Machine-learning estimates, not calculations

| Crystal | Symmetry | Case | Method | Remark | Transition level ε(−2/−3) measured from the VBM [eV] |
|---|---|---|---|---|---|
| o-HfO2 | Pca21, No. 29 | (Zr_Hf + Ag_Hf) complex | ML-predicted DFT-HSE06 | shallow levels aren't counted | 1.87 |